These calculated values have been blurred a little, so none is exact.

The approximate HSE prediction for the Eb for Ga_As (q = -2) + Sn_Ga (q = +1) → (Ga_As-Sn_Ga) (q = -1) (energy cost of separating the pair) of Ga on As's site next to Sn on Ga's site in zinc-blende GaAs (F-43m) (remark: Ga_As–Sn_Ga(-1) can rearrange into a lower defect) is 1.0 eV.
Applied to migration of the Zn_Ti–V_Ti pair in hcp titanium, approximate r²SCAN gives the three-dimensional diffusion barrier (upper limit) as 0.78 eV.
For a carbon–germanium defect pair (C_Si–Ge_Si) in β-silicon nitride (P6₃/m), the Eb for p-type limit, EF = Ev (energy cost of separating the pair) at the approximate HSE level of theory is about 0.42 eV.
As for the interface of GaP with Ga₀.₈₇₅In₀.₁₂₅P on a (001) In₀.₁₂₅Ga₀.₈₇₅P substrate, the barrier height for electrons going from GaP to In₀.₁₂₅Ga₀.₈₇₅P with approximate HSE06 with spin–orbit coupling comes out at about 0.02 eV.
For F on O's site next to N on O's site in wurtzite ZnO (P63mc), we find the approximate PBE0 ε(+/0) − Ev to be about 1.4 eV.
With approximate r²SCAN+rVV10 with HSE06 band edges, the barrier height for electrons going from WSe₂ to Cu₂CdGeSe₄ for a Cu₂CdGeSe₄(001)/WSe₂(0001) stack is -0.54 eV.
The approximate HSE data give the metastable ε(+/0) − Ev for Ca on Zr's site next to Cl on O's site in monoclinic ZrO2 (P21/c) (remark: the host may rearrange around Ca_Zr–Cl_O(+1)) as 1.36 eV.
Applied to a Ti₃Tl electrode on amorphous SiO₂ (remark: a learned potential made the glass), approximate r²SCAN gives the rigid work of separation as about 0.97 J/m^2.
Our approximate r²SCAN estimate of the highest transition state energy for dopant hopping for migration of the Au_Cu–V_Cu pair in fcc copper is 1.04 eV.
With the approximate r²SCAN functional, the monovacancy formation energy for migration of the Cu_W–V_W pair in bcc tungsten works out to about 3.5 eV.
If approximate r²SCAN+rVV10 with HSE06 band edges is used for 1L-MoTe₂/1L-PtS₂ (remark: this method failed a lab check: barrier for holes), the resulting barrier height for holes going from PtS₂ to MoTe₂ is about -1.4 eV.
[approximate HSE06 with spin–orbit coupling] The barrier height for holes going from Ge to Si for the interface of Ge with Si on a (110) Si substrate is about 1.30 eV.
If you need the barrier height for holes going from GeO₂ to Ca₂Al₂O₅ for a tetragonal GeO₂(100)/Ca₂Al₂O₅(010) stack, approximate r²SCAN+rVV10 with HSE06 band edges gives -1.66 eV.
With exchange and correlation described by approximate r²SCAN+rVV10 with HSE06 band edges, the barrier height for electrons going from PbI₂ to MgI₂ for MgI2 on PbI2 is 1.6 eV.
As for a PbS(100)/InI(010) stack, the barrier height for holes going from PbS to InI with approximate r²SCAN+rVV10 with HSE06 band edges comes out at about -0.1 eV.
